{"formula": "Zr3O2N2I2", "sg": "P-3m1", "xc": "ML-r²SCAN+rVV10", "bulk modulus [GPa]": 60}